Rough figures, taken from calculations and perturbed at random

Q: What does approximate HSE give for the Ca_Zr–Ga_Zr complex in monoclinic ZrO2 (P2_1/c) (remark: the host may rearrange around Ca_Zr–Ga_Zr(0); the host may rearrange around Ca_Zr(0))?
A: The binding energy (positive if they attract) (Ca_Zr(0) + Ga_Zr(0) → Ca_Zr–Ga_Zr(0)) is 0.69 eV.